Values estimated by a neural network (not first-principles results).

According to ML-r²SCAN, Fe5 Ta4 Zr1 in P4/mmm, #123 has a L* (CIELAB colour) of 78.0.
At the ML-r2SCAN+rVV10 level, Br6 Cu1 Mg1 Rb2 in I4/mmm, #139 shows a hole effective mass in the ab plane of 1.20 m0.
According to ML-r²SCAN, In1 Pd8 Zn2 in C2/m, #12 has a minimum unscreened plasma energy over polarizations of 4.29 eV.
According to ML-r²SCAN, Ba1 Ca1 Cr1 Nb1 O6 in Pc, #7 has a lowest energy among non-FM spin configurations, referenced to FM of -27 meV per magnetic atom.
According to ML-r²SCAN, Ca5 O21 Tm8 Zn4 in I4/m, #87 has a θ_D (from mean phonon frequency) of 578 K.
At the ML-r2SCAN+rVV10 level, Ca2 S8 Ti3 in P1, #1 shows a vibrational Helmholtz energy A_vib at 298 K of -2 meV per atom.
According to ML-r2SCAN+U shifted to the HSE06 gap, LaCo2ClO6 in R-3 has a theoretical maximum power conversion efficiency of a 0.5 μm thick solar cell from direct absorption of 0.4 %.
At the ML-r2SCAN+U level, Ag2 Cl1 F3 Mn1 O4 in P21/c, #14 shows an energy separation to the next valence band of the same spin of 0.004 eV.